Estimates from a network trained on simulations for possibly hypothetical materials (not calculations)

* Ce₂GeO₂ (I4/mmm): ML-r2SCAN states at the Fermi level 0.625 per eV per atom